Estimated by a model fitted to DFT

Q: What does estimated r2SCAN+rVV10 give for a trigonal SiO2(01-11)/cubic KF(100) stack?
A: The work of separation W_sep is 0.4 J/m2.

Task: estimate the estimated r2SCAN+rVV10 result for a cubic ZrRh3(100)/rhombohedral PdCoO2(0001) stack.
Answer: work of separation W_sep 5.2 J/m2

Q: What does estimated r2SCAN+rVV10 give for an orthorhombic PtSi(101)/orthorhombic SrSn(010) stack?
A: The work of separation W_sep is 1.6 J/m2.

Task: estimate the estimated r2SCAN+rVV10 result for Bi(0001) on YF3(111) (β-YF3 structure) (remark: this method failed a lab check: a work of adhesion's change between two substrates).
Answer: work of separation W_sep 0.3 J/m2